intermetallic La₂GaSn₈ (P4/mmm, #123) / ML-r²SCAN / transverse sound speed 1.6 km/s